# Estimates from a network trained on simulations (not first-principles results)

Task: estimate the ML-r2SCAN+rVV10 with HSE06 band edges result for P-3m1 CaMg2Bi2(0001) on R-3m TlBiTe2(0001).
Answer: valence offset (film less substrate) 0.98 eV

Task: estimate the ML-r2SCAN+rVV10 with HSE06 band edges result for a RbO(011) (Immm)/AlInAs₂(100) (P-4m2) [zincblende (110)] junction.
Answer: valence offset (film less substrate) 0.43 eV

Task: estimate the ML-r2SCAN+rVV10 with HSE06 band edges result for a SnF₃(110) (Fm-3m)/SnSe(010) (Cmcm) junction.
Answer: valence offset (film less substrate) -3.14 eV

Task: estimate the ML-r2SCAN+rVV10 with HSE06 band edges result for an AgYTe₂(001) (P-42₁m)/SrN₂O₆(100) (Pa-3) junction.
Answer: valence offset (film less substrate) 4.82 eV

Task: estimate the ML-r2SCAN+rVV10 with HSE06 band edges result for an AlInP₂(112) (P-4m2) [zincblende (110)]/NaNO₃(11-20) (R-3c) junction.
Answer: valence offset (film less substrate) 3.59 eV

Q: What does ML-r2SCAN+rVV10 with HSE06 band edges give for a LiCl(100) (Fm-3m)/WO₃(001) (P4/nmm) junction?
A: The valence offset (film less substrate) is 0.90 eV.

Task: estimate the ML-r2SCAN+rVV10 with HSE06 band edges result for a Ba₂PCl(10-14) (R-3m)/SiO₂(100) (P4₁2₁2) junction, lattice match 2.
Answer: valence offset (film less substrate) 4.22 eV

Q: What does ML-r2SCAN+rVV10 with HSE06 band edges give for a BeTe(110) (F-43m)/Y₂MoO₆(010) (C2/c) junction?
A: The valence offset (film less substrate) is 2.78 eV.